Properties predicted by machine learning for materials that may not exist (not first-principles results):

* Mg2Ca3As2S2 (C2/m): ML-r2SCAN and r2SCAN+rVV10 static dielectric constant ε_0 14
* Nb4C3 (P21/m): ML-r2SCAN predicted electronic band gap 0.0 eV
* MgCu2SiTeSe3 (Cm), Fe dopant on a Mg site (Fe_Mg), growth conditions most conducive to defect formation: ML-r2SCAN with HSE06 band edges (remark: further charges may be stable) ΔH_f (E_F = E_VBM + E_g/2) 0.3 eV
* TiN(001) on Sr-ended SrHfO3(010) (orthorhombic perovskite structure): ML-r2SCAN+rVV10 with HSE06 band edges barrier height Φ_Bn 1.1 eV
* amorphous Cu97Mg3 oxynitride with 82% N: ML-r2SCAN+rVV10 (remark: a learned potential made the glass) Young's modulus of elasticity 65 GPa
* amorphous SiO2/HfO2 gate stack with 3.6×10¹⁴ cations/cm² in its 50% In–50% Tm oxide dipole layer: ML-r2SCAN (remark: a learned potential made the glass; this method failed a lab check; the HfO2 is largely crystalline) gate threshold voltage shift -0.17 V
* TaSn2/F-terminated diamond(100) Schottky junction: ML-r2SCAN with HSE06 band edges (remark: this method failed a lab check) barrier height Φ_Bn 1.0 eV
* Fe(111) [Im-3m] deposited on InGaAs2(100) [P-4m2] [zincblende (110)]: ML-r2SCAN+rVV10 with HSE06 band edges (remark: this method failed a lab check) barrier height Φ_Bn 0.0 eV